La2Pt3AuSi4 in P-4m2 / ML-r²SCAN / ε_2^inter(0.5 eV) 45
Cr2Ir3Li in P4/mmm / ML-r²SCAN / ε_2^inter(0.5 eV) 92
Ir3ZnGa2 in P4/mmm / ML-r²SCAN / ε_2^inter(0.5 eV) 19
La4MgZrIn3Ag3 in Cm / ML-r²SCAN / ε_2^inter(0.5 eV) 60
LaTiIr2Zn in I-4m2 / ML-r²SCAN / ε_2^inter(0.5 eV) 61
Y2Rh2Ga in Immm / ML-r²SCAN / ε_2^inter(0.5 eV) 55
TmTaSb in I4/mmm / ML-r²SCAN / ε_2^inter(0.5 eV) 35
Sr2LaPt4Se3 in P-4m2 / ML-r²SCAN / ε_2^inter(0.5 eV) 19
Ti2TaC2 in R-3m / ML-r²SCAN / ε_2^inter(0.5 eV) 40
Hf3Ta2Al3Au8 in P-6 / ML-r²SCAN / ε_2^inter(0.5 eV) 63
SrMg4Hf in Cmcm / ML-r²SCAN / ε_2^inter(0.5 eV) 76
BaAuIn2 in Cmcm / ML-r²SCAN / ε_2^inter(0.5 eV) 44